Estimated by a model fitted to DFT

Crystal	Theory	Remark	Work of separation [J/m²]
Y2C3(100) [I-43d] with a NbGa3(001) [I4/mmm] overlayer	ML-r²SCAN+rVV10	-	2.08
Na2HgO2(001) [I4/mmm] with a LiBr(100) [Fm-3m] overlayer	ML-r²SCAN+rVV10	-	0.25
Pm-3m Fe4N(110) on R-3 ZnPtF6(01-12)	ML-r²SCAN+rVV10	this method failed a lab check: work of separation	2.35
CdF2(110) [Fm-3m] with a ZrTe2(0001) [P-3m1] overlayer	ML-r²SCAN+rVV10	this method failed a lab check: work of separation	0.33
RbAgO(110) [I4/mmm] with an Ir(110) [Fm-3m] overlayer	ML-r²SCAN+rVV10	this method failed a lab check: work of separation	1.2
I4/mcm Ta5Si3(110) on I-42d CdSnAs2(110)	ML-r²SCAN+rVV10	this method failed a lab check: work of separation	2.58
Mo2B(101) [I4/mcm] with a Ti3Al(10-10) [P6_3/mmc] overlayer	ML-r²SCAN+rVV10	-	4.93
CdS(0001)B [P6_3mc] with a NiTiO3(0001) [R-3] overlayer	ML-r²SCAN+rVV10	-	1.45